Approximate values from a learned model for materials that may not exist:

When barium niobium nitride (Ba₂NbN₃) (space group Cmc2₁) is calculated with ML-r²SCAN (remark: without LO-TO splitting), the maximum zone-center phonon frequency (no LO-TO splitting) is 839 cm⁻¹.
When Sc3Ta5P8 (space group R-3m) is calculated with ML-r²SCAN (remark: without LO-TO splitting), the maximum zone-center phonon frequency (no LO-TO splitting) is 405 cm⁻¹.
We ran ML-r2SCAN+U+rVV10 on InCrBr6 (space group C2) (remark: without LO-TO splitting) and found that its maximum zone-center phonon frequency (no LO-TO splitting) is 268 cm⁻¹.
We ran ML-r2SCAN+U+rVV10 on rubidium vanadium oxide (Rb₄V₂O₇) (space group C2/m) (remark: without LO-TO splitting) and found that its maximum zone-center phonon frequency (no LO-TO splitting) is 937 cm⁻¹.
When potassium barium iridium oxide (KBa₂IrO₆) (space group P2₁/c) is calculated with ML-r²SCAN (remark: without LO-TO splitting), the maximum zone-center phonon frequency (no LO-TO splitting) is 728 cm⁻¹.
We ran ML-r2SCANh on barium strontium tin oxide (Ba₂Sr₄SnO₈) (space group P1) (remark: without LO-TO splitting) and found that its maximum zone-center phonon frequency (no LO-TO splitting) is 570 cm⁻¹.
We ran ML-r²SCAN on sodium cesium oxide (Na₃CsO₂) (space group Pnma) (remark: without LO-TO splitting) and found that its maximum zone-center phonon frequency (no LO-TO splitting) is 418 cm⁻¹.
We ran ML-r²SCAN on Ga₄Cu₂As₂P₂S₇ (space group Cm) (remark: without LO-TO splitting) and found that its maximum zone-center phonon frequency (no LO-TO splitting) is 454 cm⁻¹.
We ran ML-r²SCAN on Mg₇Mo₈O₃₀(O₂) (space group C2) (remark: without LO-TO splitting) and found that its maximum zone-center phonon frequency (no LO-TO splitting) is 1008 cm⁻¹.
When Ba₂RhSbO₆ (space group Fm3̄m) is calculated with ML-r²SCAN (remark: without LO-TO splitting), the maximum zone-center phonon frequency (no LO-TO splitting) is 704 cm⁻¹.
We ran ML-r2SCAN+rVV10 on Hg₃As₂Br₂ (space group P1̄) (remark: without LO-TO splitting) and found that its maximum zone-center phonon frequency (no LO-TO splitting) is 260 cm⁻¹.
When NiPTe (space group Pbcn) is calculated with ML-r2SCAN+rVV10 (remark: without LO-TO splitting), the maximum zone-center phonon frequency (no LO-TO splitting) is 445 cm⁻¹.